formula & space group & case & functional & ΔH_sol (elemental solute reference) [eV] \\
\hline
Ta & Im-3m & dilute La solute & ML-r2SCAN & 2.89 \\